Surrogate-model predictions for real and hypothetical materials (not calculations)

Compound  System  Functional  Impurity solution energy relative to its pure element [eV]
Rh  isolated Ti solute atom  ML-r²SCAN  -2.7